Values estimated by a neural network for real and hypothetical materials (not calculations).

According to ML-r²SCAN+rVV10, hexagonal MoS2(0001) on cubic La2O3(110) has a minimum distance across the interface d_min of 3.1 Å.
At the ML-r2SCAN level, tetragonal BaAg6Rh2 in P4/mmm shows a Debye characteristic temperature of 216 K.
According to ML-r²SCAN+rVV10, tetragonal Sc2Te in P4/nmm has an imaginary dielectric function ε_2 (interband only) at 1 eV of 20.
At the ML-r²SCAN+rVV10 level, Mn3Sb4Pt9 in P1 shows an imaginary dielectric function ε_2 (interband only) at 0.75 eV of 54.